Surrogate-model predictions

Task: estimate the ML-HSE06 result for a defect pair of a vacant zirconium site and nitrogen at the oxygen position in monoclinic ZrO2.
Answer: pair binding energy (N_O^+1 + Va_Zr^0 ⇌ (N_O-Va_Zr)^+1, energy cost of separating the pair) 4.98 eV

Q: What does ML-HSE06 give for interstitial H next to interstitial N in β-Ga2O3 [C2/m]?
A: The pair binding energy (Fermi level at the host's own trapped hole's level, energy cost of separating the pair) is -0.53 eV.

Q: What does ML-predicted HSE06 give for F on O's site next to Nb on Al's site in alpha-Al2O3 [R-3c]?
A: The pair binding energy (F_O^+1 + Nb_Al^-1 ⇌ (F_O-Nb_Al)^0, energy cost of separating the pair) is 0.91 eV.

Q: What does surrogate HSE06 give for Au migration by the interstitial mechanism in GaP [F-43m] (zinc-blende, charge +1)?
A: The migration barrier is 0.5 eV.

Q: What does ML-predicted r²SCAN give for phosphorus interstitial migration in wurtzite BeO [P63mc, no. 186] (charge state -1)?
A: The migration barrier is 1.52 eV.

Task: estimate the surrogate HSE06 result for a defect pair of gallium at the magnesium position and carbon at the oxygen position in rock salt MgO.
Answer: pair binding energy (neutral defects, energy cost of separating the pair) 4 eV

Q: What does ML-predicted HSE06 give for molybdenum interstitial migration in wurtzite ZnO [P63mc, no. 186] (charge state +3)?
A: The migration barrier is 1.28 eV.

Q: What does ML-predicted HSE06 give for a defect pair of fluorine in an interstitial position and fluorine in an interstitial position in cubic GaAs?
A: The pair binding energy (Fermi energy at the conduction band edge, energy cost of separating the pair) is -0.1 eV.

Q: What does estimated HSE06 give for O on Hf's site next to interstitial Cu in monoclinic HfO2 [P21/c] (remark: shallow levels aren't counted)?
A: The (-3/-2) CTL above the VBM is 4.22 eV.

Task: estimate the ML-HSE06 result for indium interstitial migration in diamond-cubic Si [Fd-3m, no. 227] (charge state -1).
Answer: migration barrier 1.25 eV

Task: estimate the surrogate HSE06 result for As on Ca's site next to F on Ca's site in CaF2 [Fm-3m].
Answer: pair binding energy (As_Ca^+1 + F_Ca^+1 ⇌ (As_Ca-F_Ca)^+2, energy cost of separating the pair) 0.92 eV

Task: estimate the ML-HSE06 result for a defect pair of chromium in an interstitial position and sodium at the indium position in bixbyite In2O3 [Ia-3, no. 206] (remark: shallow levels aren't counted).
Answer: (0/+1) CTL below the CBM 0.4 eV

Task: estimate the estimated r²SCAN result for arsenic interstitial migration in tetragonal SrTiO3 [I4/mcm, no. 140] (charge state -1).
Answer: migration barrier 1.13 eV

Task: estimate the ML-HSE06 result for a defect pair of yttrium at the gallium position and magnesium at the gallium position in monoclinic Ga1 In1 O4 Zn1 [P2/m, no. 10] (ordered alloy).
Answer: pair binding energy (Mg_Ga^-1 + Y_Ga^0 ⇌ (Mg_Ga-Y_Ga)^-1, energy cost of separating the pair) 0.05 eV

Task: estimate the surrogate HSE06 result for a defect pair of the zirconium self-interstitial and boron at the zirconium position in monoclinic Hf1 O4 Zr1 [Pc, no. 7] (ordered alloy) (remark: shallow levels aren't counted).
Answer: (-3/-2) CTL above the VBM 5.35 eV

Q: What does ML-predicted HSE06 give for a defect pair of tin at the germanium position and iron at the germanium position in rutile GeO2 (remark: shallow levels aren't counted)?
A: The (+1/+2) CTL below the CBM is 3.61 eV.

Task: estimate the ML-HSE06 result for a defect pair of tungsten at the silicon position and carbon at the nitrogen position in orthorhombic N2 O1 Si2 [Cmc21, no. 36].
Answer: pair binding energy (C_N^-1 + W_Si^-2 ⇌ (C_N-W_Si)^-3, energy cost of separating the pair) -1.31 eV

Task: estimate the ML-HSE06 result for a defect pair of phosphorus at the tellurium position and hafnium at the zinc position in cubic Te1 Zn1 [F-43m, no. 216].
Answer: pair binding energy (Hf_Zn^+2 + P_Te^-1 ⇌ (Hf_Zn-P_Te)^+1, energy cost of separating the pair) 0.93 eV

Q: What does ML-predicted HSE06 give for a defect pair of lithium in an interstitial position and germanium at the silicon position in low quartz (SiO2) (remark: shallow levels aren't counted)?
A: The (-1/+1) CTL above the VBM is 5.45 eV.

Q: What does surrogate HSE06 give for Va_Zn-mediated Cu_Zn diffusion in zinc blende ZnSe [F-43m, no. 216] (charge state -3)?
A: The migration barrier is 1.38 eV.

Task: estimate the estimated HSE06 result for a defect pair of carbon in an interstitial position and sulfur at the oxygen position in hexagonal La2O3.
Answer: pair binding energy (neutral defects, energy cost of separating the pair) 0.66 eV

Q: What does ML-HSE06 give for a defect pair of sodium in an interstitial position and beryllium in an interstitial position in alpha-GaN?
A: The pair binding energy (Be_i^+2 + Na_i^+1 ⇌ (Be_i-Na_i)^+3, energy cost of separating the pair) is -0.75 eV.

Q: What does ML-HSE06 give for a defect pair of tantalum at the silicon position and boron at the silicon position in zinc blende SiGe (ordered alloy)?
A: The pair binding energy (Fermi energy at the conduction band edge, energy cost of separating the pair) is 0.13 eV.

Q: What does ML-predicted HSE06 give for a defect pair of hafnium at the aluminum position and chlorine at the nitrogen position in wurtzite AlN [P63mc, no. 186] (remark: shallow levels aren't counted)?
A: The (-1/0) CTL above the VBM is 5.37 eV.